Neural-network predictions for materials that may not exist (not simulated directly):

crystal & functional & remark & conduction offset (film less substrate) [eV] \\
\hline
HfO$_{2}$(111) [Fm$\bar{3}$m]/CaMg$_{2}$As$_{2}$(0001) [P$\bar{3}$m1] heterostructure & ML-r2SCAN+rVV10 with HSE06 band edges & - & -0.28 \\
Pnma GeS(001) on Pnma BaBr2(100) & ML-r2SCAN+rVV10 with HSE06 band edges & - & -1.17 \\
RbPrSe$_{2}$(0001) [R$\bar{3}$m]/4H SiC(11$\bar{2}$0) heterostructure & ML-r2SCAN+rVV10 with HSE06 band edges & 4f levels left out & 1.49 \\
GaN(10$\bar{1}$0) [P6$_{3}$mc]/CaO(100) [Fm$\bar{3}$m] heterostructure & ML-r2SCAN+rVV10 with HSE06 band edges & - & -1.14 \\